formula & space group & theory & estimated energy gap including spin-orbit interaction [eV] \\
\hline
La6Ga5Fe6Co4Sn14 & Immm & ML-r2SCAN & 0.00 \\